Estimates for ideal, clean interfaces

Crystal; Theory; W_sep [J/m²]
P63/mmc Mg(0001) on Pnma PtSi(101); ML-r2SCAN+rVV10; 2.5